Formula	Symmetry	Case	Method	Remark	Result
K6Sr3Ca6Bi2As6	R3m	-	ML-HSE06 hybrid DFT	-	ε_∞ 6.3
orthorhombic O4 Pt1 Ti1	No. 63	-	ML-r2SCAN meta-GGA	-	static relative permittivity 27
AlSb/In0.0625Ga0.9375As heterojunction on a (110) AlSb substrate	-	-	ML-HSE06+SOC	this method failed a lab check	conduction band lineup (In0.0625Ga0.9375As measured from AlSb) -1.5 eV
monoclinic Ge3 Mg2 O8	No. 12	Al incorporated on the Mg sublattice, growth conditions most conducive to defect formation	ML-r²SCAN with HSE06 band edges	further charges may be stable	formation energy (E_F = E_g/2) -0.2 eV
Sb2S2O in bilayer form	-	-	ML-r²SCAN+rVV10	this method failed a lab check	separation work 0.35 J m-2
GaN(10-10)–PtGe2 interface	-	-	ML-r²SCAN with HSE06 band edges	this method failed a lab check	n-type Schottky barrier height 1.1 eV
La2RhGa3	Fmmm	(011) surface	ML-r2SCAN meta-GGA	-	work function Φ 3.2 eV
Ba0.5Pb0.5TiO3/LaYO3 heterojunction on a (001) KTaO3 substrate	-	-	an ML model of a dielectric-dependent hybrid+SOC	this method failed a lab check	valence band lineup (Ba0.5Pb0.5TiO3 measured from LaYO3) 0.8 eV